Estimates for ideal, clean interfaces

TiCoSb(100) (F-43m)/MgO(100) (Fm-3m) interface by ML-estimated r2SCAN+rVV10 => work of separation 0.97 J/m²
Pt(111)/rutile-structured TiO₂(101) interface by ML-estimated r2SCAN+rVV10 (remark: this method failed a lab check: a work of adhesion's change between two substrates) => work of separation 1.09 J/m²